Surrogate-model predictions

α-Al₂O₃ (space group R3̄c, No. 167), Ta_Al–Niᵢ complex by ML-HSE06 -> E_b (energy released on pairing) for Ta_Al²⁻ + Niᵢ⁰ ⇌ (Ta_Al-Niᵢ)²⁻ 1.66 eV
monoclinic ZrO₂, Cl_O–K_Zr complex by ML-estimated HSE06 -> E_b (energy released on pairing) for neutral defects 5.04 eV
o-HfO₂ (space group Pca2₁, No. 29), C_O–Lu_Hf complex by ML-estimated HSE06 -> E_b (energy released on pairing) for neutral defects 2.88 eV
4H-SiC (space group P6₃mc, No. 186), Si_C–Sr_C complex by estimated HSE06 -> E_b (energy released on pairing) for Si_C⁰ + Sr_C²⁺ ⇌ (Si_C-Sr_C)²⁺ 0.89 eV
wurtzite GaN, Beᵢ–Liᵢ complex by ML-HSE06 -> E_b (energy released on pairing) for neutral defects -0.13 eV
InGaZnO₄ (space group P2/m, No. 10), La_Ga–Mg_Zn complex, an ordered alloy by surrogate HSE06 -> E_b (energy released on pairing) for La_Ga²⁺ + Mg_Zn⁰ ⇌ (La_Ga-Mg_Zn)²⁺ 0.04 eV